Compound	Space group	System	Method	Remark	Result
ordered In₀.₄Ga₀.₆Co₄SiRu₂	No. 36	-	ML-r2SCAN	-	v_m 3.51 km/s
Li₂SnSeSO	No. 2	tin monovacancy, at the defect's most favorable μ limit	ML-r2SCAN+rVV10 with HSE06 band edges	further charges may be stable	formation energy E_f of the defect with charge -1 for a Fermi level at the top of the valence band 4.78 eV
KZnAsO	No. 164	-	ML-r2SCAN	-	elastic constant C33 77 GPa
TiC	No. 216	hydrogen interstitial, at the defect's most favorable μ limit	ML-r2SCAN with HSE06 band edges	further charges may be stable	formation energy E_f of the defect with charge +1 for a Fermi level at the top of the valence band 0.35 eV
Sc₄HfZn₅	No. 123	-	ML-r2SCAN	-	elastic anisotropy (universal index) 1.57
Ag₅ScCl₈	No. 164	-	ML-HSE06	-	estimated E_g (with SOC) 3.72 eV
Pnma Pd3B(010) on P63/mmc WSe2(0001)	-	-	ML-r2SCAN+rVV10	-	interfacial dipole shift 0.16 eV
Ba₂PdO₃	No. 15	temperature: 300 K	ML-r2SCAN+U	-	lattice thermal conductivity along the c axis 2.58 W m-1 K-1
CaLa₄P₃	No. 123	-	ML-r2SCAN	-	elastic constant C12 38 GPa
amorphous Al-Si-B-O (cation ratio Al:Si:B = 71:14:15)	-	-	ML-r2SCAN+rVV10	a learned potential made the glass	mean cation coordination number 4.30
LiCaAgGeS4	I-4	-	ML-r2SCAN+SOC	-	spin-orbit-induced spin splitting in the conduction band 0.0 meV
ordered CdSn₀.₅Ge₀.₅Sb₂	No. 121	-	ML-r2SCAN+rVV10	-	imaginary part of the dielectric constant due to interband transitions at 1.25 eV 11.9
ZnTm₂Te₂S₂	No. 1	temperature: 300 K	ML-r2SCAN+rVV10	-	specific-heat-weighted anharmonic phonon linewidth in percent of frequency 1.60
CsDyGeSe₄	No. 4	-	ML-r2SCAN+rVV10 and r2SCAN	-	hydrostatic d coefficient magnitude 1.38 pC/N
La₆Al₂Se₁₂S	No. 165	-	ML-r2SCAN+rVV10	-	formation energy with SOC -1.95 eV/atom
Bi₂TlSe₄I	No. 63	-	ML-r2SCAN+rVV10	-	V/N 30.6 Å³/atom